Estimates for ideal, clean interfaces

| compound | theory | remark | work of separation [J m-2] |
|---|---|---|---|
| I4/mcm Ni2B (211) with a P6/mmm ScB2 (11-20) overlayer | ML-estimated r²SCAN+rVV10 | - | 4.32 |
| P4_2/nmc ZrO2 (100) with a Pm-3m LuMg (111) overlayer | ML-estimated r²SCAN+rVV10 | this method failed a lab check: work of separation | 1.97 |
| Pnma ZrGe (001) with a Pm-3m FeNi3 (100) overlayer | ML-estimated r²SCAN+rVV10 | - | 3.26 |
| P63/mmc Zr2InN(0001) on I-4 Ni3P(101) | ML-estimated r²SCAN+rVV10 | - | 4.66 |
| Fd-3m HfMo2 (100) with a P6/mmm YGa2 (0001) overlayer | ML-estimated r²SCAN+rVV10 | - | 3.58 |
| Fm-3m PtSn2(110) on Pm-3m ZrRu(110) | ML-estimated r²SCAN+rVV10 | - | 3.31 |
| P6_3/m PrBr3 (10-10) with a R-3m KPrTe2 (0001) overlayer | ML-estimated r²SCAN+rVV10 | - | 0.35 |
| Fm-3m LaS (100) with a Pm-3m ThRh3 (111) overlayer | ML-estimated r²SCAN+rVV10 | - | 2.18 |
| P-31c Ti6O (0001) with a P6_322 Ni3N (0001) overlayer | ML-estimated r²SCAN+rVV10 | - | 6.29 |
| I-4 ZnIn2Se4 (100) with a Fd-3m CoCr2O4 (100) overlayer | ML-estimated r²SCAN+rVV10 | - | 0.98 |
| interface between Al (001) and Ti-terminated CaTiO3 (010) | ML-estimated r²SCAN+rVV10 | this method failed a lab check: a work of adhesion's change between two substrates | 1.31 |
| interface between Ni (001) and Ni2B (112) | ML-estimated r²SCAN+rVV10 | this method has passed no lab check, and failed one on pairs that react | 4.43 |
| Fm-3m Ar (100) with a Pnma Sr3SiO (010) overlayer | ML-estimated r²SCAN+rVV10 | - | 0.14 |
| P63/mmc Ti2GaN(0001) on P21/c Bi2O3(010) | ML-estimated r²SCAN+rVV10 | this method failed a lab check: work of separation | 2.22 |
| Cmcm Gd3NbO7 (111) with a P6_3/mmc Cd (0001) overlayer | ML-estimated r²SCAN+rVV10 | this method failed a lab check: work of separation | 0.64 |
| P4_2/mnm TiO2 (101) with a Pnma NiGe (001) overlayer | ML-estimated r²SCAN+rVV10 | this method failed a lab check: work of separation | 0.91 |
| P4/mmm NbRu(110) on Fd-3m MgCu2(100) | ML-estimated r²SCAN+rVV10 | - | 3.36 |
| P-3m1 MgBr2 (0001) with a R-3m KHoS2 (0001) overlayer | ML-estimated r²SCAN+rVV10 | - | 0.19 |
| F-43m BN (111)A with a P-31m Ta2N (0001) overlayer | ML-estimated r²SCAN+rVV10 | this method failed a lab check: work of separation | 5.03 |
| I4/mcm Pt3Ge(101) on P3121 AlPO4(10-10) | ML-estimated r²SCAN+rVV10 | this method failed a lab check: work of separation | 0.67 |
| Pm-3m LuPd (100) with a Pnma Ni2Ge (100) overlayer | ML-estimated r²SCAN+rVV10 | - | 3.4 |
| Fm-3m PtSn2 (110) with a Fm-3m ThN (111) overlayer | ML-estimated r²SCAN+rVV10 | - | 2.67 |
| I4/mmm Sr2TiO4 (001) with a Fm-3m Pt (110) overlayer | ML-estimated r²SCAN+rVV10 | this method failed a lab check: work of separation | 1.46 |
| Pmc2_1 InGaN2 (010) [wurtzite (10-10)] with a R-3m LiCoO2 (0001) overlayer | ML-estimated r²SCAN+rVV10 | - | 1.46 |
| C2/m NbSb2 (10-1) with a R-3m As (0001) overlayer | ML-estimated r²SCAN+rVV10 | - | 0.47 |
| Pm-3m SrHg(110) on F-43m GaAs(110) | ML-estimated r²SCAN+rVV10 | this method failed a lab check: work of separation | 1.45 |
| P4mm PbTiO3 (100) with a R-3m KHoS2 (0001) overlayer | ML-estimated r²SCAN+rVV10 | - | 0.47 |
| Pm-3m TbMg (110) with a Pm-3m NdZn (100) overlayer | ML-estimated r²SCAN+rVV10 | - | 1.91 |
| 4H SiC (10-10) with a Pnnm RuP2 (001) overlayer | ML-estimated r²SCAN+rVV10 | - | 3.36 |
| P-3m1 HfTe2(0001) on R-3 CrGeTe3(0001) | ML-estimated r²SCAN+rVV10 | this method failed a lab check: work of separation | 0.34 |
| interface between TiN (001) and Al2SiO5 (001) | ML-estimated r²SCAN+rVV10 | this method failed a lab check: a work of adhesion's change between two substrates | 0.91 |
| Fm-3m TbAs (100) with a Pmmn Cu3Sn (001) overlayer | ML-estimated r²SCAN+rVV10 | - | 1.12 |